| Crystal | Symmetry | Method | Remark | Result |
|---|---|---|---|---|
| a-Si29Te71 | - | ML-r2SCAN meta-GGA | a learned potential made the glass | static dielectric constant 11.6 |
| (10-1)-oriented intermetallic TaNbIr surface | C2/c, no. 15 | ML-RPBE | - | adsorption energy of OH by RPBE -1.59 eV |
| intermetallic TiRhNi2 | P4/mmm, no. 123 | ML-r2SCAN meta-GGA | - | energy of formation -0.54 eV/atom |
| iron beryllium boride Fe2Be3B | P6_3/mmc, no. 194 | ML-r2SCAN meta-GGA | - | bulk modulus 179 GPa |